Surrogate-model predictions

R-3m Bi(01-12) on P4/mmm TaRu(101)
functional: estimated r2SCAN+rVV10
work of separation: 2.36 J/m²